Formula; Symmetry; Case; Theory; Result
Cs4B9S9; P-1; (010) surface, from the bulk band edges; ML-r2SCAN; ionization energy 4.77 eV
V₃Al₂C; Cmmm; -; ML-r2SCAN; bulk modulus 169 GPa